Neural-network predictions for known or invented materials (not first-principles results).

When the (01-12) Zr3Tc surface [P-3m1] is calculated with ML-r2SCAN meta-GGA, the vacuum work function is 3.7 eV. When the (110) surface of Lu3ScO [Pm-3m] is calculated with ML-r2SCAN+rVV10, the vacuum work function is 3.3 eV. When the (113) surface of NpCuSb2 [P4/nmm] is calculated with ML-r2SCAN meta-GGA, the vacuum work function is 4.1 eV. We ran ML-DFT (PBEsol) on the (10-10) surface of SiSe [P63/mmc] and found that its vacuum work function is 4.6 eV.